Estimates for ideal, clean interfaces

ML-predicted r2SCAN+rVV10 run on LaZn5(10-10) deposited on Zr5Al3C(10-10) finished: W_sep = 2.8 J/m²